Estimated by a model fitted to DFT

| Compound | Space group | System | Functional | Remark | Result |
|---|---|---|---|---|---|
| quartz (silicon(IV) oxide) | P3_221 | C on the O site neighboring Nb on the Si site | ML-estimated DFT-HSE06 | - | Eb for C_O•• + Nb_Si• → (C_O–Nb_Si)••• (energy released on pairing) -0.77 eV |
| HfO2 | Pca21 | Se on O's site next to a vacancy of O | surrogate DFT-HSE06 | - | Eb for Se_O′ + Va_O′′ → (Se_O–Va_O)′′′ (energy released on pairing) 0.88 eV |
| diamond cubic elemental silicon | Fd-3m | substitutional Ba neighboring substitutional In | estimated DFT-HSE06 | - | Eb for EF at the CBM (energy released on pairing) 0.65 eV |
| β-Ga2O3 | C2/m | N on O's site next to Y on Ga's site | estimated DFT-HSE06 | - | Eb for neutral defects (energy released on pairing) -0.44 eV |
| In2O3 | Ia-3 | Fe migration by the interstitial mechanism, bixbyite, charge +1 | estimated DFT-r2SCAN | - | migration barrier 0.59 eV |
| 4H-carborundum | P6_3mc | F on the C site neighboring Mg on the Si site | estimated DFT-HSE06 | - | Eb for EF at the CBM (energy released on pairing) 2.44 eV |
| HfZrO4 | Pc | Na on Hf's site next to Ti on Zr's site, an ordered alloy | surrogate DFT-HSE06 | shallow levels aren't counted | (0/-1) acceptor level above the valence band 1.01 eV |
| wurtzite ZnO | P63mc | Cl on O's site next to Ge on Zn's site | ML-estimated DFT-HSE06 | - | Eb for Cl_O• + Ge_Zn× → (Cl_O–Ge_Zn)• (energy released on pairing) 0.05 eV |